# A fitted model's guesses for real and hypothetical materials

1. HfV2Zn2SiAu6 (space group P6_3/mmc, No. 194): ML-r2SCAN meta-GGA predicted bandgap 0.00 eV
2. In2BeSiCl4 (space group I-4, No. 82): ML-r2SCAN meta-GGA predicted bandgap 2.22 eV
3. Pd4Fe3Mn3Ca2Sr2 (space group P2/c, No. 13): ML-r2SCAN meta-GGA predicted bandgap 0.00 eV
4. Ca4Be4Ga3Pd6Rh2 (space group R-3m): ML-r2SCAN meta-GGA predicted bandgap 0.00 eV
5. NaHf4Sc3C5Sb2 (space group P63/mmc): ML-r2SCAN meta-GGA predicted bandgap 0.00 eV
6. LiCuRhF6 (space group P42nm): ML-r2SCAN meta-GGA predicted bandgap 0.54 eV
7. Y6Ge3Te2PtAu3 (space group Amm2): ML-DFT (PBEsol) predicted bandgap 0.00 eV
8. MnLiFrSe2 (space group I-4m2, No. 119): ML-r2SCAN+rVV10 predicted bandgap 2.41 eV
9. Cu5Si2Se7 (space group C2): ML-r2SCAN meta-GGA predicted bandgap 0.00 eV
10. CsOsAs2O8 (space group P-3, No. 147): ML-r2SCAN meta-GGA predicted bandgap 1.23 eV
11. TiMnFe4O9 (space group I-4m2): ML-r2SCAN meta-GGA predicted bandgap 0.60 eV
12. KV2P4O14 (space group P-1, No. 2): ML-r2SCAN+U predicted bandgap 0.18 eV